# Learned estimates of DFT results for known or invented materials (not calculations)

* La6Al3Ni3Sn3P3Ru7 (P31m): ML-DFT (r2SCAN) C13 72 GPa
* Sc₃BeAl₃Ge₂ (#189): ML-DFT (r2SCAN) C13 56 GPa